These calculated values have been blurred a little, so none is exact

{"formula": "polar orthorhombic HfO2", "sg": "Pca21", "case": "O vacancy complexed with Sc at the Hf position", "xc": "approximate DFT-HSE06", "E_c − ε(−1/−3) [eV]": 0.81}
{"formula": "2H-MoS2", "case": "Mo vacancy complexed with Se at the S position", "xc": "approximate DFT-HSE06", "remark": "Se_S–v_Mo(-3) may not be converged", "E_c − ε(−2/−3) [eV]": 0.04}
{"formula": "monoclinic ZrO2", "sg": "P21/c", "case": "Mg at the Zr position complexed with C at the O position", "xc": "approximate DFT-HSE06", "remark": "the host may rearrange around C_O–Mg_Zr(+6); C_O–Mg_Zr(+6) may not be converged", "E_c − ε(+6/+4) [eV]": 4.09}
{"formula": "4H-SiC", "case": "F interstitial complexed with B at the C position", "xc": "approximate DFT-HSE06", "remark": "B_C–F_i(+4) may not be converged", "E_c − ε(+4/+2) [eV]": 3.21}